Estimated by a model fitted to DFT

| Compound | Functional | Remark | Result |
|---|---|---|---|
| Fm-3m Rh(100) on P6/mmm TiB2(0001) | ML-r2SCAN+rVV10 | - | work of interfacial separation 7.1 J m-2 |
| Fm-3m NbN(100) on P-6m2 MoP(10-10) | ML-r2SCAN+rVV10 | - | work of interfacial separation 3.2 J m-2 |
| Ag(001)/Mo-terminated Mo₃Si(001) (A15 type) interface | ML-r2SCAN+rVV10 | this method has passed no lab check, and failed one on pairs that react | work of separation (WoS) 2.4 J m-2 |
| Ti₅Si₃(10-10)/Mg₂Ge(110) | ML-r2SCAN+rVV10 | this method failed a lab check: work of separation | work of interfacial separation 2.2 J m-2 |